# A fitted model's guesses for real and hypothetical materials (not first-principles results)

Within ML-r2SCAN+rVV10, perovskite KTaO3 (100)/rhombohedral MgAl2Se4 (0001) (remark: this method failed a lab check) is found to have a work of separation per unit area of 0.23 J m⁻².
Within ML-r2SCAN+rVV10, cubic LaPd3 (100)/cubic YPt3 (100) (remark: this method failed a lab check) is found to have a work of separation per unit area of 4.21 J m⁻².
Within ML-r2SCAN+rVV10, rutile RuO2 (101)/orthorhombic Ca2SnO4 (010) (remark: this method failed a lab check) is found to have a work of separation per unit area of 1.56 J m⁻².
trigonal CdAs2O6 (10-11)/orthorhombic Ca2SiO4 (010), lattice match 2 was studied in ML-r2SCAN+rVV10 (remark: this method failed a lab check), where its work of separation per unit area equals 1.47 J m⁻².
Within ML-r2SCAN+rVV10, tetragonal SnO2 (100)/hexagonal MoTe2 (0001), lattice match 2 (remark: this method failed a lab check) is found to have a work of separation per unit area of 0.37 J m⁻².
monoclinic Pt3Si (10-1)/orthorhombic antiperovskite Sr3SiO (010) was studied in ML-r2SCAN+rVV10 (remark: this method failed a lab check), where its work of separation per unit area equals 2.13 J m⁻².
cubic ZrC (100)/cubic ZrRu (100), lattice match 4 was studied in ML-r2SCAN+rVV10 (remark: this method failed a lab check), where its work of separation per unit area equals 3.80 J m⁻².
cubic BaSe (100)/cubic Si (111), lattice match 3 was studied in ML-r2SCAN+rVV10 (remark: this method failed a lab check), where its work of separation per unit area equals 1.03 J m⁻².
Within ML-r2SCAN+rVV10, CsCl-type TbZn (110)/α-Ta (111) (remark: this method failed a lab check) is found to have a work of separation per unit area of 3.17 J m⁻².
Within ML-r2SCAN+rVV10, rhombohedral BiI3 (01-12)/fcc Cu (100), lattice match 3 (remark: this method failed a lab check) is found to have a work of separation per unit area of 1.06 J m⁻².
Imm2 Cu2GeTe3(010) on P-4m2 AlInP2(112) [zincblende (110)] was studied in ML-r2SCAN+rVV10 (remark: this method failed a lab check), where its work of separation per unit area equals 0.89 J m⁻².
bcc Li (100)/tetragonal Sr2TiO4 (001) was studied in ML-r2SCAN+rVV10 (remark: this method failed a lab check), where its work of separation per unit area equals 1.13 J m⁻².
C2/m In2Si2O7(110) on P63/mmc Zr2InN(0001) was studied in ML-r2SCAN+rVV10 (remark: this method failed a lab check), where its work of separation per unit area equals 3.56 J m⁻².
orthorhombic LiC (101)/tetragonal GeO2 (110) was studied in ML-r2SCAN+rVV10 (remark: this method failed a lab check), where its work of separation per unit area equals 0.83 J m⁻².
Im-3m Fe(110) on P21/c Ag2SiS3(001) was studied in ML-r2SCAN+rVV10 (remark: this method failed a lab check), where its work of separation per unit area equals 1.73 J m⁻².
C2/c VS4(11-1) on F-43m BAs(110) was studied in ML-r2SCAN+rVV10 (remark: this method failed a lab check), where its work of separation per unit area equals 0.54 J m⁻².